Learned estimates of DFT results for real and hypothetical materials (not simulated directly).

crystal & symmetry & system & method & surface energy [J/m²] \\
\hline
Ni-Cd compound NiCd$_4$ & Im-3m, no. 229 & (321) face & ML-DFT (r2SCAN) & 0.91 \\